Estimates, from a fitted model

# ML-estimated bulk modulus [gigapascals]; ML-estimated volume per atom [Å³]; ML-estimated CTE [10⁻⁶/K]; ML-estimated temperature of fusion [K]; ML-estimated total thermal conductivity [W/(m K)]
Sc₂Cu₂Si₄O₁₃ = 116 11.40 5.1 1800 4.52
Ge₂OTi₄ = 163 14.22 10.6 1900 5.2
RbI₃ = 6.3 45.6 53.3 520 0.457
CaYbSi4N7 = 181 11.22 5.0 2400 10.1
Al₆Zn₂Hg₃Se₁₄ = 45.5 24.6 8.2 1300 1.14
PtBrO = 47.1 19.07 15.5 890 6.3
Ge₃H₄S₉Tl₃ = 18.8 22.2 18.1 620 0.75
monoclinic Eu₀.₀₁Ba₀.₉₉Sb₂ (P2₁/m, no. 11) = 31.5 35.0 16.4 1300 0.83
ordered Cs₀.₅K₂.₅B₅IrO₁₁ = 44.4 13.19 19.7 1100 2.33
Li₄H₃Br₀.₉₅F₀.₀₅O₃ = 20.5 12.02 21.3 790 3.11
FeNiO₂ = 162 9.97 9.8 1800 10.8
cubic Cd₃NTi₃ (Fd3̄m, no. 227) = 135 16.09 12.5 1500 2.33
Ag₈O₉Pb₃Ru = 58 15.86 16.3 1000 0.73
R-3c Fe1.96In0.04O3 = 210 10.13 9.8 1800 9.5
Na₁.₉Li₀.₁HPO₄ = 43.5 11.46 22.6 980 1.40
Ca₀.₄Sr₀.₆F₂ = 72 15.11 19.5 1600 3.95
Sr₂S₇O₁₆ = 20.0 15.51 23.1 540 1.51
Ti₆GaSiC₄ = 170 12.21 9.5 2400 26.8
DyGe₂Ru₂ = 134 17.44 10.4 2000 21.4
hexagonal Sb₅Sn (P6̄2m, no. 189) = 41.4 29.8 15.6 650 14.0
Sr13Fe6C12I8 = 40.3 24.5 17.2 1300 1.85
Zr₃TaFe₈ = 168 14.37 9.7 1900 12.8
KTa(PO₄)₂ = 28.6 14.78 14.6 1400 3.03
HfP₂O₇ = 100 14.17 -2.6 1900 6.8